Rough figures, taken from calculations and perturbed at random.

The short answer is that the approximate HSE06 Eb for neutral defects (energy released on pairing) for Sc on Ti's site next to a vacancy of O in tetragonal SrTiO3 (I4/mcm) (remark: sensitive to the host's soft mode; the perfect host can distort, which the reference lacks) is 2.87 eV.
Going by approximate HSE06, the Eb for neutral defects (energy released on pairing) for the lithium interstitial adjacent to a substitutional silicon atom (Li(i)–Si(Ge)) in Ge should be 0.33 eV.
In the approximate HSE06 description of boron-site carbon adjacent to boron-site carbon (C(B)–C(B)) in hexagonal BN, the Eb for neutral defects (energy released on pairing) is -0.03 eV.
The Eb for neutral defects (energy released on pairing) that approximate HSE06 assigns to the hydrogen interstitial adjacent to a magnesium vacancy (H(i)–V(Mg)) in Mg1 O1 is 7.0 eV.
For the hydrogen interstitial adjacent to a tellurium vacancy (H(i)–V(Te)) in Te1 Zn1 (remark: v_Te–H_i can rearrange into a lower defect; v_Te can rearrange into a lower defect), we find the approximate HSE06 Eb for neutral defects (energy released on pairing) to be about 2.1 eV.
The approximate HSE06 prediction for the Eb for neutral defects (energy released on pairing) of the hydrogen interstitial adjacent to a substitutional silicon atom (H(i)–Si(C)) in cubic diamond (C) (remark: Si_C–H_i(0) is lower with its parts further apart) is about -0.53 eV.
Approximate HSE06 puts the Eb for neutral defects (energy released on pairing) for the hydrogen interstitial adjacent to nitrogen-site fluorine (H(i)–F(N)) in Ga1 N1 at about 2.58 eV.
The approximate HSE06 number for the Eb for neutral defects (energy released on pairing) of an oxygen vacancy adjacent to tin-site aluminum (V(O)–Al(Sn)) in rutile SnO2 (P42/mnm, #136) is about 2.88 eV.
For a boron vacancy adjacent to boron-site beryllium (V(B)–Be(B)) in zincblende BN (remark: Be_B–v_B can rearrange into a lower defect), we find the approximate HSE06 Eb for neutral defects (energy released on pairing) to be 1.01 eV.
Using approximate HSE06, we find that the Eb for neutral defects (energy released on pairing) for Be on Al's site next to Mg on Al's site in wurtzite AlN (P63mc) is about 0.22 eV.
Approximate HSE06 | the carbon interstitial adjacent to a substitutional indium atom (C(i)–In(Si)) in Si | Eb for neutral defects (energy released on pairing) | 1.36 eV
The predicted Eb for neutral defects (energy released on pairing) for indium-site cadmium adjacent to indium-site beryllium (Cd(In)–Be(In)) in In1 P1 (remark: the host may rearrange around Be_In–Cd_In(0)), using approximate HSE06, is about 0.14 eV.
